Estimates for ideal, clean interfaces

ML-r2SCAN+rVV10 run on Pm-3m YB6(111) on P-3m1 Co2AlSi2(01-11) finished: work of separation per unit area = 2.1 J/m2
ML-r2SCAN+rVV10 run on tetragonal Nb5Te4(100) on cubic SrO(100) (remark: this method failed a lab check: work of separation) finished: work of separation per unit area = 0.3 J/m2
ML-r2SCAN+rVV10 run on cubic TbHg(110) on orthorhombic Ta5B6(010) finished: work of separation per unit area = 3.2 J/m2
ML-r2SCAN+rVV10 run on orthorhombic Pd2B(010) on tetragonal FePt(101) finished: work of separation per unit area = 2.9 J/m2
ML-r2SCAN+rVV10 run on Sr-terminated SrVO3(001) (cubic perovskite type)/Pt(001) interface (remark: this method has passed no lab check, and failed one on pairs that react) finished: interface separation energy = 1.6 J/m2
ML-r2SCAN+rVV10 run on face-centered cubic Au(111) on cubic RuAl(110) finished: work of separation per unit area = 3.1 J/m2
ML-r2SCAN+rVV10 run on Pm-3m ZrIr3(100) on P212121 As2O5(100) (remark: this method failed a lab check: work of separation) finished: work of separation per unit area = 3.1 J/m2
ML-r2SCAN+rVV10 run on F-43m AlP(110) on R-3c LaAlO3(10-14) finished: work of separation per unit area = 2.4 J/m2
ML-r2SCAN+rVV10 run on Ni2Si(100) (Co2Si type)/Al(001) interface (remark: this method has passed no lab check, and failed one on pairs that react) finished: interface separation energy = 3.1 J/m2
ML-r2SCAN+rVV10 run on orthorhombic PdSi(111) on hexagonal WSe2(0001) (remark: this method failed a lab check: work of separation) finished: work of separation per unit area = 0.7 J/m2
ML-r2SCAN+rVV10 run on orthorhombic CaAg(010) on tetragonal MgH2(101) (remark: this method failed a lab check: work of separation) finished: work of separation per unit area = 0.9 J/m2
ML-r2SCAN+rVV10 run on P-4m2 InGaSb2(100) [zincblende (110)] on Imma Zn2SnO4(100) [spinel (110)] finished: work of separation per unit area = 1.2 J/m2
ML-r2SCAN+rVV10 run on Al3Sc(111) on TaSi2(10−11) (C40 structure) (remark: this method has passed no lab check, and failed one on pairs that react) finished: interface separation energy = 2.8 J/m2
ML-r2SCAN+rVV10 run on zircon-type HfSiO4(110) on tetragonal Rb2HgO2(001) finished: work of separation per unit area = 0.3 J/m2
ML-r2SCAN+rVV10 run on Fm-3m Rh(111) on Im-3m W(111) finished: work of separation per unit area = 5.5 J/m2
ML-r2SCAN+rVV10 run on monoclinic HfTe3(001) on hexagonal Ba4Ta2O9(10-10) (remark: this method failed a lab check: work of separation) finished: work of separation per unit area = 0.3 J/m2